These calculated values have been blurred a little, so none is exact

Within approximate HSE06, the first-neighbour pair formed by one Mg atom in place of a host Zr atom and Si on the Zr sublattice in m-ZrO2 (remark: the host may rearrange around Mg_Zr–Si_Zr(+1); a lower state of Mg_Zr–Si_Zr(+1) may be missing) is found to have a defect-pair binding energy for Mg_Zr(0) + Si_Zr(+1) → Mg_Zr–Si_Zr(+1) of 1.29 eV. A N_C substitution paired with interstitial oxygen in 4H-SiC in P63mc was studied in approximate HSE06, where its binding energy evaluated at the valence band's top equals -0.09 eV. Re on Ta moving with a neighbouring V_Ta in TaN in P-6m2 (WC-type) was studied in approximate r2SCAN, where its rate-limiting migration barrier (within the (0 0 1) plane) equals 3.56 eV. Within approximate r2SCAN, vacancy-mediated Ru_Al (V_Al partner) in Al in Fm-3m (fcc) is found to have a long-range migration barrier (in all three dimensions) of 2.66 eV.